In (Fm-3m), dilute Si solute by ML-r2SCAN → heat of solution from its element 1.23 eV
W (Pm-3n), dilute Ru solute by ML-r2SCAN → heat of solution from its element 0.11 eV